A fitted model's guesses for materials that may not exist

PdS2 in P-3m1, trigonal
functional: ML-r²SCAN+rVV10
mean lattice thermal conductivity with one isotope of each element at 300 K by the Boltzmann equation in r2SCAN: 43 W/(m K)

(210)-oriented InSi2Tm2 surface in P4/mbm, tetragonal
functional: ML-DFT-r2SCAN
work function: 3.96 eV

2L-VHf2Te2
functional: ML-r²SCAN+rVV10
remark: this method failed a lab check
work of separation: 0.385 J/m²

P4Sb2Zn3 in Pc, monoclinic
functional: ML-r²SCAN+rVV10
shear modulus: 37.0 GPa

Hg7Mg9O47Sc2Si14 in C2/c, monoclinic
functional: ML-DFT-r2SCAN
shear modulus: 56 GPa

amorphous Se0.34Ge0.29Te0.23Sb0.14
functional: ML-r²SCAN+rVV10
remark: a learned potential made the glass
density: 5.13 g/cm³

monolayer PdS2 supported on NbN(100)
functional: ML-r²SCAN+rVV10 with HSE06 band edges
remark: this method failed a lab check
electron barrier: 0.80 eV

ZrMn2InAgTe6 in P1
functional: ML-r²SCAN+rVV10
energy of formation: -0.53 eV per atom